Estimates, from a fitted model

Columns: ML-estimated lattice constant a [Å]; ML-estimated enthalpy of formation [eV/at.]
CoO6SiSr3 [R-3c, rhombohedral], 9.4 -2.9
ScPBr6 [R-3], 8.6 -1.1
La4IrPd [F-43m, cubic], 11.7 -0.59
Zr3TlB [Pm-3m, cubic], 4.38 -0.49
MgGa2Te4 [I4/mcm, tetragonal], 6.9 -0.61
YbVRu11 [I4/mmm, tetragonal], 8.1 -0.04
TmO [Fm-3m, cubic], 4.78 -3.1
HfSnRu [P-62c], 7.3 -0.63
LaBPtO [P4/nmm], 4.12 -2.0
HAl5S8 [Fd-3m, cubic], 10.2 -1.2
Ti2CdN [P63/mmc, hexagonal], 3.01 -1.0
In8Cr5 [R3m, rhombohedral], 7.8 0.03
K2AgNiF6 [R-3m, rhombohedral], 6.4 -2.3
Ba2Al2SiH2O8 [I-4, tetragonal], 8.4 -3.0
Ca2Ni17Ge9 [I4/mcm, tetragonal], 7.4 -0.39
NbTaMoRuBr [Im-3m, cubic], 4.21 -0.44
Ga2O [P-31m, trigonal], 4.33 -1.0
CuRbP2Se6 [P-31c], 9.0 -0.42
BaNa2NiSb1.6P0.4O8 [P-3m1, trigonal], 5.57 -2.1
Tb(MnGa2)4 [I4/mmm, tetragonal], 7.8 -0.30
LaMg3P3 [P63/mmc, hexagonal], 4.38 -1.1
FeAlCoO4 [Fd-3m, cubic], 8.8 -2.2
La8TiGa3 [P63mc], 9.1 -0.37
TaIn3 [Pm-3m, cubic], 4.27 0.03
Sm2Fe6.77Co10.23 [R-3m, rhombohedral], 6.4 -0.12
LuMnAl4Ge2 [R-3m, rhombohedral], 3.97 -0.42
Sb4Ti3Fe4 [I-42m], 6.24 -0.40
CeMg0.34AsRh0.66O [P4/nmm], 4.11 -2.2
Sm2Fe12.5Co4.5 [R-3m, rhombohedral], 7.3 -0.06
Na3WBrO4 [P4/nmm, tetragonal], 7.9 -2.2
Ba0.94Sr0.06CaBeTeO6 [Fm-3m, cubic], 8.5 -2.6
Sn0.33Pb0.67Bi4Te7 [P-3m1, trigonal], 4.37 -0.22